# Estimates from a network trained on simulations for real and hypothetical materials (not first-principles results)

Task: estimate the ML-r2SCAN result for KY(SeO4)2 [P-3].
Answer: cell volume per atom 17.3 Å³ per atom

Task: estimate the ML-r2SCAN result for BaPt2Se3 [P41212].
Answer: cell volume per atom 26.6 Å³ per atom

Task: estimate the ML-r2SCAN+D4 result for Dy4Hf3O12 [C2/m].
Answer: cell volume per atom 13.1 Å³ per atom

Q: What does ML-HSE06 give for Mg2CO4 [P4122]?
A: The cell volume per atom is 9.90 Å³ per atom.

Task: estimate the ML-r2SCAN result for ordered ZrTi2ZnIn1.5Ga1.5 [Cmmm].
Answer: cell volume per atom 17.8 Å³ per atom

Q: What does ML-r2SCAN give for Ca3Cu4Ge4 [Immm]?
A: The cell volume per atom is 18.6 Å³ per atom.

Task: estimate the ML-r2SCAN+rVV10 result for VS [C2].
Answer: cell volume per atom 15.6 Å³ per atom

Task: estimate the ML-r2SCAN+rVV10 result for Cd2Ti3O2S6 [P43212].
Answer: cell volume per atom 19.2 Å³ per atom